ML estimates for known or invented materials (not simulated directly):

Compound	Symmetry	System	Method	Remark	Result
Cs4RbBr5	Immm	(010) surface	ML-r2SCAN+rVV10	-	ionization potential 5.82 eV
K₃AlSn₄Au₂S	Pc	T = 300 K	ML-r²SCAN	-	isotopically pure κ_ph 0.54 W m⁻¹ K⁻¹
monolayer PtS2 on NiTe2	-	-	ML-r2SCAN+rVV10 with HSE06 band edges	this method failed a lab check	Schottky barrier to the conduction band 0.68 eV
amorphous N65La35 oxynitride with 39% N	-	-	ML-r²SCAN	a learned potential made the glass	ε(0) 13.8